| Compound | Functional | Remark | Result |
|---|---|---|---|
| β-Ga₁.₅Al₀.₅O₃/β-Y₂O₃ heterojunction on a (2̄01) β-Al₀.₇₅Ga₁.₂₅O₃ substrate | an ML model of a dielectric-dependent hybrid+SOC | this method failed a lab check | CBO (β-Y₂O₃ relative to β-Al₀.₅Ga₁.₅O₃) 1.46 eV |
| NaNbO₃/KTaO₃ heterojunction on a (001) Sr₀.₅Pb₀.₅TiO₃ substrate | an ML model of a dielectric-dependent hybrid+SOC | this method failed a lab check | CBO (KTaO₃ relative to NaNbO₃) 0.29 eV |
| β-Al0.25In0.25Ga1.5O3/β-Al1.5Ga0.5O3 on β-Al0.25In0.25Ga1.5O3(001) | an ML model of a dielectric-dependent hybrid+SOC | this method failed a lab check | CBO (β-Al₁.₅Ga₀.₅O₃ relative to β-Al₀.₂₅In₀.₂₅Ga₁.₅O₃) 1.18 eV |
| LaScO₃/PbSnO₃ heterojunction on a (001) KSbO₃ substrate | an ML model of a dielectric-dependent hybrid+SOC | this method failed a lab check | CBO (PbSnO₃ relative to LaScO₃) -2.52 eV |
| β-Al0.5Ga1.5O3/β-Al1.5In0.5O3 on β-Al1.5Ga0.5O3(001) | an ML model of a dielectric-dependent hybrid+SOC | this method failed a lab check | CBO (β-Al₁.₅In₀.₅O₃ relative to β-Al₀.₅Ga₁.₅O₃) 0.30 eV |
| Sr₀.₅Ba₀.₅HfO₃/CsTaO₃ heterojunction on a (001) KTa₀.₂₅Nb₀.₇₅O₃ substrate | an ML model of a dielectric-dependent hybrid+SOC | this method failed a lab check | CBO (CsTaO₃ relative to Ba₀.₅Sr₀.₅HfO₃) -1.82 eV |
| β-AlIn0.25Ga0.75O3/β-Al1.25In0.5Ga0.25O3 on β-Al1.5In0.5O3(010) | an ML model of a dielectric-dependent hybrid+SOC | this method failed a lab check | CBO (β-Al₁.₂₅In₀.₅Ga₀.₂₅O₃ relative to β-AlIn₀.₂₅Ga₀.₇₅O₃) -0.23 eV |
| NaSbO3/SrZr0.5Hf0.5O3 on SrZr0.25Ti0.75O3(001) | an ML model of a dielectric-dependent hybrid+SOC | this method failed a lab check | CBO (SrZr₀.₅Hf₀.₅O₃ relative to NaSbO₃) 3.43 eV |
| SrTi₀.₅Sn₀.₅O₃/Ba₀.₅Sr₀.₅Zr₀.₇₅Sn₀.₂₅O₃ heterojunction on a (001) KNbO₃ substrate | an ML model of a dielectric-dependent hybrid+SOC | this method failed a lab check | CBO (Ba₀.₅Sr₀.₅Zr₀.₇₅Sn₀.₂₅O₃ relative to SrSn₀.₅Ti₀.₅O₃) 0.74 eV |
| Ca0.5Pb0.5Zr0.25Ti0.75O3/SrZrO3 on SrHfO3(001) | an ML model of a dielectric-dependent hybrid+SOC | this method failed a lab check | CBO (SrZrO₃ relative to Ca₀.₅Pb₀.₅Zr₀.₂₅Ti₀.₇₅O₃) 1.84 eV |
| β-Ga₁.₅In₀.₅O₃/β-Ga₁.₂₅Al₀.₇₅O₃ heterojunction on a (2̄01) β-Ga₂O₃ substrate | an ML model of a dielectric-dependent hybrid+SOC | this method failed a lab check | CBO (β-Al₀.₇₅Ga₁.₂₅O₃ relative to β-In₀.₅Ga₁.₅O₃) 0.76 eV |
| BiSc₀.₅Al₀.₅O₃/Pb₀.₅Sr₀.₅HfO₃ heterojunction on a (001) BiAl₀.₅Sc₀.₅O₃ substrate | an ML model of a dielectric-dependent hybrid+SOC | this method failed a lab check | CBO (Sr₀.₅Pb₀.₅HfO₃ relative to BiAl₀.₅Sc₀.₅O₃) 0.67 eV |
| LaLuO₃/Ba₀.₅Sr₀.₅Hf₀.₂₅Ti₀.₇₅O₃ heterojunction on a (001) K₀.₅Na₀.₅TaO₃ substrate | an ML model of a dielectric-dependent hybrid+SOC | this method failed a lab check | CBO (Ba₀.₅Sr₀.₅Hf₀.₂₅Ti₀.₇₅O₃ relative to LaLuO₃) -3.42 eV |
| Bi₀.₅La₀.₅LuO₃/Ba₀.₅Pb₀.₅Hf₀.₇₅Ti₀.₂₅O₃ heterojunction on a (001) GdScO₃ substrate | an ML model of a dielectric-dependent hybrid+SOC | this method failed a lab check | CBO (Ba₀.₅Pb₀.₅Hf₀.₇₅Ti₀.₂₅O₃ relative to La₀.₅Bi₀.₅LuO₃) -0.78 eV |
| LaSc₀.₂₅Al₀.₇₅O₃/KNb₀.₇₅Ta₀.₂₅O₃ heterojunction on a (001) BaSnO₃ substrate | an ML model of a dielectric-dependent hybrid+SOC | this method failed a lab check | CBO (KTa₀.₂₅Nb₀.₇₅O₃ relative to LaAl₀.₇₅Sc₀.₂₅O₃) -2.72 eV |
| β-AlIn0.5Ga0.5O3/β-In0.25Ga1.75O3 on β-Al0.5Ga1.5O3(001) | an ML model of a dielectric-dependent hybrid+SOC | this method failed a lab check | CBO (β-In₀.₂₅Ga₁.₇₅O₃ relative to β-AlIn₀.₅Ga₀.₅O₃) -0.25 eV |
| SrGe₀.₇₅Ti₀.₂₅O₃/KNbO₃ heterojunction on a (001) LaGaO₃ substrate | an ML model of a dielectric-dependent hybrid+SOC | this method failed a lab check | CBO (KNbO₃ relative to SrTi₀.₂₅Ge₀.₇₅O₃) -1.38 eV |
| PbTiO₃/SrSn₀.₅Zr₀.₅O₃ heterojunction on a (001) LaScO₃ substrate | an ML model of a dielectric-dependent hybrid+SOC | this method failed a lab check | CBO (SrZr₀.₅Sn₀.₅O₃ relative to PbTiO₃) 2.72 eV |
| KNb₀.₇₅Ta₀.₂₅O₃/Pb₀.₅Sr₀.₅TiO₃ heterojunction on a (001) KNbO₃ substrate | an ML model of a dielectric-dependent hybrid+SOC | this method failed a lab check | CBO (Sr₀.₅Pb₀.₅TiO₃ relative to KTa₀.₂₅Nb₀.₇₅O₃) 0.50 eV |
| β-Ga₁.₇₅Al₀.₂₅O₃/β-Al₁.₂₅In₀.₂₅Ga₀.₅O₃ heterojunction on a (001) β-Al₀.₇₅In₀.₂₅GaO₃ substrate | an ML model of a dielectric-dependent hybrid+SOC | this method failed a lab check | CBO (β-Al₁.₂₅In₀.₂₅Ga₀.₅O₃ relative to β-Al₀.₂₅Ga₁.₇₅O₃) 0.47 eV |
| β-Al1.5In0.25Ga0.25O3/β-Al1.25In0.25Ga0.5O3 on β-Al0.75Ga1.25O3(−201) | an ML model of a dielectric-dependent hybrid+SOC | this method failed a lab check | CBO (β-Al₁.₂₅In₀.₂₅Ga₀.₅O₃ relative to β-Al₁.₅In₀.₂₅Ga₀.₂₅O₃) -0.24 eV |
| Ba₀.₅Pb₀.₅Zr₀.₅Ti₀.₅O₃/PbSnO₃ heterojunction on a (001) PbZr₀.₅Hf₀.₅O₃ substrate | an ML model of a dielectric-dependent hybrid+SOC | this method failed a lab check | CBO (PbSnO₃ relative to Ba₀.₅Pb₀.₅Zr₀.₅Ti₀.₅O₃) -0.59 eV |
| β-Al1.5In0.5O3/β-Al0.25In0.25Ga1.5O3 on β-In0.25Ga1.75O3(010) | an ML model of a dielectric-dependent hybrid+SOC | this method failed a lab check | CBO (β-Al₀.₂₅In₀.₂₅Ga₁.₅O₃ relative to β-Al₁.₅In₀.₅O₃) -0.82 eV |
| β-AlGa₀.₇₅In₀.₂₅O₃/β-In₀.₅Al₁.₅O₃ heterojunction on a (001) β-Al₀.₅Ga₁.₅O₃ substrate | an ML model of a dielectric-dependent hybrid+SOC | this method failed a lab check | CBO (β-Al₁.₅In₀.₅O₃ relative to β-AlIn₀.₂₅Ga₀.₇₅O₃) 0.25 eV |
| LaAl0.75Sc0.25O3/SrHf0.25Ge0.75O3 on AgTaO3(001) | an ML model of a dielectric-dependent hybrid+SOC | this method failed a lab check | CBO (SrHf₀.₂₅Ge₀.₇₅O₃ relative to LaAl₀.₇₅Sc₀.₂₅O₃) -1.45 eV |
| YLuO3/NaSbO3 on SrTiO3(001) | an ML model of a dielectric-dependent hybrid+SOC | this method failed a lab check | CBO (NaSbO₃ relative to YLuO₃) -4.04 eV |
| PbHf0.25Ti0.75O3/K0.5Ag0.5TaO3 on NdGaO3(001) | an ML model of a dielectric-dependent hybrid+SOC | this method failed a lab check | CBO (K₀.₅Ag₀.₅TaO₃ relative to PbHf₀.₂₅Ti₀.₇₅O₃) 0.26 eV |
| LaGaO₃/La₀.₅Bi₀.₅Al₀.₂₅Sc₀.₇₅O₃ heterojunction on a (001) KTaO₃ substrate | an ML model of a dielectric-dependent hybrid+SOC | this method failed a lab check | CBO (La₀.₅Bi₀.₅Al₀.₂₅Sc₀.₇₅O₃ relative to LaGaO₃) -0.78 eV |
| PbTiO3/PbSnO3 on KNbO3(001) | an ML model of a dielectric-dependent hybrid+SOC | this method failed a lab check | CBO (PbSnO₃ relative to PbTiO₃) 0.22 eV |
| Ca₀.₅Pb₀.₅Sn₀.₇₅Ti₀.₂₅O₃/PbZrO₃ heterojunction on a (001) SrTiO₃ substrate | an ML model of a dielectric-dependent hybrid+SOC | this method failed a lab check | CBO (PbZrO₃ relative to Ca₀.₅Pb₀.₅Sn₀.₇₅Ti₀.₂₅O₃) -0.61 eV |
| KNbO₃/AgTaO₃ heterojunction on a (001) NdGaO₃ substrate | an ML model of a dielectric-dependent hybrid+SOC | this method failed a lab check | CBO (AgTaO₃ relative to KNbO₃) 0.91 eV |
| β-Ga₁.₂₅Al₀.₇₅O₃/β-Al₁.₂₅In₀.₂₅Ga₀.₅O₃ heterojunction on a (001) β-Al₀.₅Ga₁.₅O₃ substrate | an ML model of a dielectric-dependent hybrid+SOC | this method failed a lab check | CBO (β-Al₁.₂₅In₀.₂₅Ga₀.₅O₃ relative to β-Al₀.₇₅Ga₁.₂₅O₃) 0.00 eV |